ML-r2SCAN and r2SCAN+rVV10 predicts that Cu3 S2 Tl1 in Pbcn, #60 has an optical dielectric constant of 11.3.